Predictions of a model fitted to DFT for materials that may not exist (not calculations)

ML-r²SCAN predicts that Mg4Ti5SnO16 (Cm) has an electronic permittivity by r2SCAN of 4.43. ML-r²SCAN predicts that Cu2GeO4 (P2221, #17) has an electronic permittivity by r2SCAN of 4.76. ML-r²SCAN predicts that Dy2Te4O11 (C2/c, #15) has an electronic permittivity by r2SCAN of 4.40. ML-r²SCAN gives Be3Ga5Sb3Te3O3 (R3m) an electronic permittivity by r2SCAN of 9.3.